compound & space group & system & functional & remark & (+/0) defect level above the top of the valence band [eV] \\
\hline
InSe & R3m & Br on Se's site & ML-hybrid DFT (HSE06) & further charges may be stable & 1.2 \\
Ba2MgGa2P4 & C2/m & Y on Ba's site & ML-hybrid DFT (HSE06) & further charges may be stable & 0.9 \\
Pd$_{3}$Nb$_{2}$Se$_{8}$ & Pbam & W atom occupying a Nb lattice site (WNb) & ML-hybrid DFT (HSE06) & further charges may be stable & 0.9 \\
ZnGeP2 & I-42d & O on P's site & ML-r2SCAN with HSE06 band edges & further charges may be stable & 0.7 \\
CdZnTe2 & R3m & Mo on Cd's site & ML-r2SCAN+rVV10 with HSE06 band edges & further charges may be stable & 0.7 \\
ordered Mg$_{0.5}$Cd$_{0.5}$Te & Pmc2$_{1}$ & Cd-on-Te antisite (CdTe) & ML-DD-RSH-CAM & further charges may be stable & 1.7 \\
zinc oxysulphate (Zn$_{3}$O(SO$_{4}$)$_{2}$) & P2$_{1}$/m & At atom occupying an O lattice site (AtO) & ML-DD-RSH-CAM & further charges may be stable & 4.9 \\
calcium zirconium oxide (CaZrO$_{3}$) & R$\bar{3}$c & O vacancy defect (VO) & ML-r2SCAN with HSE06 band edges & further charges may be stable & 4.6 \\
aluminium oxide (Al$_{2}$O$_{3}$) & R$\bar{3}$c & Be atom occupying an Al lattice site (BeAl) & ML-DFT (r2SCAN) & further charges may be stable & 0.8 \\
RaSrTe2 & R-3m & F on Sr's site & ML-DD-RSH-CAM & further charges may be stable & 0.6 \\
NaNO & P2$_{1}$/c & Cl atom occupying an O lattice site (ClO) & ML-r2SCAN with HSE06 band edges & further charges may be stable & 1.5 \\
Ag2TiO2(SO4) & P-1 & interstitial H & ML-r2SCAN with HSE06 band edges & further charges may be stable & 2.5 \\
CsKN$_{2}$O$_{6}$ & C2/c & O vacancy defect (VO) & ML-hybrid DFT (HSE06) & further charges may be stable & 1.2 \\
Pu$_{2}$BaNa$_{2}$O$_{7}$ & I4/mmm & interstitial O (O$_{\mathrm{i}}$) & ML-r2SCAN with HSE06 band edges & further charges may be stable & 0.7 \\
BaMg2As2 & P-3m1 & Ta on Mg's site & ML-hybrid DFT (HSE06) & further charges may be stable & 1.4 \\
orthorhombic BaHo2PdO5 & Pnma, #62 & lanthanum-for-holmium substitution (La_{Ho}) & ML-r2SCAN with HSE06 band edges & further charges may be stable; 4f levels left out & 0.5 \\
beta-lithium nitridoborate & - & Mg atom occupying a Li lattice site (MgLi) & ML-hybrid DFT (HSE06) & further charges may be stable & 4.0 \\
Mg$_{2}$B$_{24}$C & P$\bar{4}$n2 & P atom occupying a C lattice site (PC) & ML-r2SCAN with HSE06 band edges & further charges may be stable & 3.2 \\
Bi$_{4}$Au$_{3}$Sm$_{3}$ & I$\bar{4}$3d & H at an interstitial site (H$_{\mathrm{i}}$) & ML-r2SCAN+rVV10 with HSE06 band edges & further charges may be stable; 4f levels left out & 0.7 \\
HgZn2Se3 & Cc & interstitial H & ML-r2SCAN+rVV10 with HSE06 band edges & further charges may be stable & 1.4 \\
zinc tin diarsenide (ZnSnAs$_{2}$) & I$\bar{4}$2d & As-on-Zn antisite (AsZn) & ML-r2SCAN+rVV10 with HSE06 band edges & further charges may be stable & 0.7 \\
barium metavanadate (BaV$_{2}$O$_{6}$) & C2/m & Ce atom occupying a Ba lattice site (Ce$_{\mathrm{Ba}}$) & ML-hybrid DFT (HSE06) & further charges may be stable & 3.6 \\
Ti$_{4}$Ba$_{2}$O$_{9}$F$_{2}$ & C2/m & Nb atom occupying a Ti lattice site (NbTi) & ML-r2SCAN with HSE06 band edges & further charges may be stable & 3.7 \\
ordered Cd$_{0.5}$Hg$_{0.5}$Se & I$\bar{4}$2d & Se-on-Hg antisite (SeHg) & ML-hybrid DFT (HSE06) & further charges may be stable & 0.3 \\
Si2ON2 & Cmc21 & Si vacancy & ML-r2SCAN with HSE06 band edges & further charges may be stable & 1.3 \\
ordered GaAs$_{0.5}$P$_{0.5}$ & P$\bar{4}$m2 & As-on-P antisite (AsP) & ML-hybrid DFT (HSE06) & further charges may be stable & 0.0 \\
Hf3ZrO8 & P-1 & Nb on Hf's site & ML-hybrid DFT (HSE06) & further charges may be stable & 3.6 \\
BiSbTe$_{3}$ & R3m & Te-on-Sb antisite (TeSb) & ML-r2SCAN+rVV10 with HSE06 band edges & further charges may be stable & 0.5 \\
molybdenum sulfoselenide (MoSeS) & P$\bar{6}$m2 & Re atom occupying a Mo lattice site (ReMo) & ML-r2SCAN+rVV10 with HSE06 band edges & further charges may be stable & 0.9 \\
HgZnSe2 & Pna21 & interstitial Hg & ML-hybrid DFT (HSE06) & further charges may be stable & 1.1 \\
ordered ZnSe$_{0.2}$S$_{0.8}$ & R3m & interstitial Se (Se$_{\mathrm{i}}$) & ML-r2SCAN+rVV10 with HSE06 band edges & further charges may be stable & 0.4 \\
PbHg$_{6}$Ag$_{2}$Ba$_{3}$Se$_{12}$ & Cmc2$_{1}$ & H at an interstitial site (H$_{\mathrm{i}}$) & ML-hybrid DFT (HSE06) & further charges may be stable & 0.7 \\